Rough figures, taken from calculations and perturbed at random

Q: What does approximate r2SCAN give for diffusing H interstitials in charge state +1 in HfO2 (monoclinic)?
A: The energy barrier for diffusion (excluding formation) (within the (1 0 0) plane) is 0.38 eV.

Task: estimate the approximate HSE06 result for Mn on Ga's site next to Si on Ga's site in wurtzite GaN.
Answer: neutral complex dissociation energy 2.22 eV